Approximate values from a learned model for materials that may not exist (not simulated directly)

1. Al62Ti23Se15 glass (at.%): ML-r2SCAN with HSE06's shift (remark: a learned potential made the glass; this method failed a lab check) predicted optical band gap (Tauc) 2.4 eV
2. amorphous Mg63Hf37 oxynitride with 50% N: ML-r2SCAN with HSE06's shift (remark: a learned potential made the glass; this method failed a lab check) predicted optical band gap (Tauc) 3.4 eV
3. (Ta2O5)0.527(GeO2)0.473 glass: ML-r2SCAN with HSE06's shift (remark: a learned potential made the glass; this method failed a lab check) predicted optical band gap (Tauc) 4.9 eV
4. amorphous Y79Si21 oxynitride with 25% N: ML-r2SCAN with HSE06's shift (remark: a learned potential made the glass; this method failed a lab check) predicted optical band gap (Tauc) 3.9 eV
5. La0.84Bi0.16O0.719N0.521 glass: ML-r2SCAN with HSE06's shift (remark: a learned potential made the glass; this method failed a lab check) predicted optical band gap (Tauc) 2.6 eV
6. Si0.65Al0.35O1.01N0.544 glass: ML-r2SCAN with HSE06's shift (remark: a learned potential made the glass; this method failed a lab check) predicted optical band gap (Tauc) 5.4 eV
7. (SnO2)0.696(WO3)0.217(B2O3)0.087 glass: ML-r2SCAN with HSE06's shift (remark: a learned potential made the glass; this method failed a lab check) predicted optical band gap (Tauc) 3.5 eV
8. (P2O5)0.434(Ga2O3)0.336(ZrO2)0.23 glass: ML-r2SCAN with HSE06's shift (remark: a learned potential made the glass; this method failed a lab check) predicted optical band gap (Tauc) 5.8 eV